# Estimates from a network trained on simulations for materials that may not exist (not simulated directly)

When tetragonal lithium selenoindate (LiInSe2) (I-42d) is calculated with ML-r²SCAN, the clamped-ion dielectric permittivity ε(∞) is 5.32.
We ran ML-HSE on orthorhombic Ni6VCs3As6O25 (P2221) and found that its clamped-ion dielectric permittivity ε(∞) is 3.16.
When monoclinic GaAgAs2O7 (C2) is calculated with ML-HSE, the clamped-ion dielectric permittivity ε(∞) is 3.39.
When trigonal Th2N2Se (P-3m1) is calculated with ML-HSE, the clamped-ion dielectric permittivity ε(∞) is 7.17.
We ran ML-r²SCAN on triclinic PtNa2Br2F8 (P-1) and found that its electronic part of the relative permittivity at the r²SCAN level is 2.58.
We ran ML-r²SCAN on In12Ga11Si2P23 (Pmm2) and found that its electronic part of the relative permittivity at the r²SCAN level is 10.3.
When orthorhombic rubidium titanium bromide Rb3Ti2Br9 (Cmc21) is calculated with ML-r2SCAN+U+rVV10 and HSE06, the clamped-ion dielectric permittivity ε(∞) is 3.34.
We ran ML-r²SCAN on AgNdW2O8 (C2/m) and found that its clamped-ion dielectric permittivity ε(∞) is 4.53.